compound	space group	theory	interband contribution to ε_2 at 1.5 eV
NiPt3Si4	#146	ML-r2SCAN	17
ScGe3	#63	ML-r2SCAN	34